Machine-learning estimates, not calculations

[ML-predicted r²SCAN] 4H-carborundum (P6₃mc, No. 186), carbon-vacancy-assisted migration of carbon-site molybdenum, q = 0: migration barrier = 4.8 eV
[ML-HSE06] monoclinic HfO2 (P21/c), Be on Hf's site next to S on O's site: binding energy (positive if they attract) (Be_Hf(0) + S_O(+6) → Be_Hf–S_O(+6)) = 4.98 eV